{"formula": "a-Al0.6Zr0.4O1.7 on a GaN substrate", "xc": "ML-r2SCAN with hybrid band edges", "remark": "a learned potential made the glass; this method failed a lab check", "electron barrier from the semiconductor into the insulator [eV]": 2.08}
{"formula": "amorphous Zr0.8Si0.2O1.45N0.36 on GaN", "xc": "ML-r2SCAN with hybrid band edges", "remark": "a learned potential made the glass; this method failed a lab check", "electron barrier from the semiconductor into the insulator [eV]": 1.24}
{"formula": "amorphous Dy0.8Si0.2O1.16N0.29 on GaN", "xc": "ML-r2SCAN with hybrid band edges", "remark": "a learned potential made the glass; this method failed a lab check; 4f levels left out", "electron barrier from the semiconductor into the insulator [eV]": 1.57}
{"formula": "a-Ti0.7Hf0.3O1.22N0.52 on a Si substrate", "xc": "ML-r2SCAN with hybrid band edges", "remark": "a learned potential made the glass; this method failed a lab check", "electron barrier from the semiconductor into the insulator [eV]": -0.05}
{"formula": "a-Be0.9Mg0.1O on a Ge substrate", "xc": "ML-r2SCAN with hybrid band edges", "remark": "a learned potential made the glass; this method failed a lab check", "electron barrier from the semiconductor into the insulator [eV]": 3.87}
{"formula": "a-La0.8Al0.2O1.5 on an InAlAs2 substrate", "xc": "ML-r2SCAN with hybrid band edges", "remark": "a learned potential made the glass; this method failed a lab check", "electron barrier from the semiconductor into the insulator [eV]": 2.01}
{"formula": "a-Sm0.7Si0.3O1.65 on a 4H-SiC substrate", "xc": "ML-r2SCAN with hybrid band edges", "remark": "a learned potential made the glass; this method failed a lab check; 4f levels left out", "electron barrier from the semiconductor into the insulator [eV]": 0.95}
{"formula": "a-N0.8Hf0.2O2.4 on a single-layer MoS2 substrate", "xc": "ML-r2SCAN with hybrid band edges", "remark": "a learned potential made the glass; this method failed a lab check", "electron barrier from the semiconductor into the insulator [eV]": 1.42}
{"formula": "a-Si0.9Mg0.1O1.9 on a Ge substrate", "xc": "ML-r2SCAN with hybrid band edges", "remark": "a learned potential made the glass; this method failed a lab check", "electron barrier from the semiconductor into the insulator [eV]": 4.27}
{"formula": "a-LuNbO4 on a GaN substrate", "xc": "ML-r2SCAN with hybrid band edges", "remark": "a learned potential made the glass; this method failed a lab check", "electron barrier from the semiconductor into the insulator [eV]": 1.07}
{"formula": "a-La0.8Y0.2O1.5 on a GaN substrate", "xc": "ML-r2SCAN with hybrid band edges", "remark": "a learned potential made the glass; this method failed a lab check", "electron barrier from the semiconductor into the insulator [eV]": 1.65}
{"formula": "amorphous Si0.8Be0.2O1.8 on 4H-SiC", "xc": "ML-r2SCAN with hybrid band edges", "remark": "a learned potential made the glass; this method failed a lab check", "electron barrier from the semiconductor into the insulator [eV]": 2.91}
{"formula": "a-Pr0.8Sn0.2O1.6 on a 4H-SiC substrate", "xc": "ML-r2SCAN with hybrid band edges", "remark": "a learned potential made the glass; this method failed a lab check; 4f levels left out", "electron barrier from the semiconductor into the insulator [eV]": -0.41}
{"formula": "a-Si0.6Ho0.4O1.8 on a GaAs substrate", "xc": "ML-r2SCAN with hybrid band edges", "remark": "a learned potential made the glass; this method failed a lab check; 4f levels left out", "electron barrier from the semiconductor into the insulator [eV]": 2.95}
{"formula": "a-Ti0.9Zr0.1O2 on a GaSb substrate", "xc": "ML-r2SCAN with hybrid band edges", "remark": "a learned potential made the glass; this method failed a lab check", "electron barrier from the semiconductor into the insulator [eV]": 0.79}
{"formula": "amorphous Al0.9Si0.1O1.55 on Ga2AsSb", "xc": "ML-r2SCAN with hybrid band edges", "remark": "a learned potential made the glass; this method failed a lab check", "electron barrier from the semiconductor into the insulator [eV]": 2.81}
{"formula": "amorphous La0.8Ga0.2O1.5 on GaN", "xc": "ML-r2SCAN with hybrid band edges", "remark": "a learned potential made the glass; this method failed a lab check", "electron barrier from the semiconductor into the insulator [eV]": 1.65}
{"formula": "a-Ga0.8Zr0.2O1.6 on a 4H-SiC substrate", "xc": "ML-r2SCAN with hybrid band edges", "remark": "a learned potential made the glass; this method failed a lab check", "electron barrier from the semiconductor into the insulator [eV]": -0.51}
{"formula": "a-Ga0.9Mg0.1O1.45 on a GaP substrate", "xc": "ML-r2SCAN with hybrid band edges", "remark": "a learned potential made the glass; this method failed a lab check", "electron barrier from the semiconductor into the insulator [eV]": -0.38}
{"formula": "a-Si0.9Al0.1O1.95 on a Ge substrate", "xc": "ML-r2SCAN with hybrid band edges, after melting in r2SCAN", "remark": "this method failed a lab check", "electron barrier from the semiconductor into the insulator [eV]": 4.41}
{"formula": "a-CaZnO2 on a 4H-SiC substrate", "xc": "ML-r2SCAN with hybrid band edges", "remark": "a learned potential made the glass; this method failed a lab check", "electron barrier from the semiconductor into the insulator [eV]": -1.25}
{"formula": "a-Al0.9Ta0.1O1.37N0.15 on a single-layer WSe2 substrate", "xc": "ML-r2SCAN with hybrid band edges", "remark": "a learned potential made the glass; this method failed a lab check", "electron barrier from the semiconductor into the insulator [eV]": 1.31}
{"formula": "amorphous Al0.9Sc0.1O0.91N0.39 on GaN", "xc": "ML-r2SCAN with hybrid band edges", "remark": "a learned potential made the glass; this method failed a lab check", "electron barrier from the semiconductor into the insulator [eV]": 1.93}
{"formula": "amorphous Sn0.6Al0.4O1.8 on GaN", "xc": "ML-r2SCAN with hybrid band edges", "remark": "a learned potential made the glass; this method failed a lab check", "electron barrier from the semiconductor into the insulator [eV]": -0.41}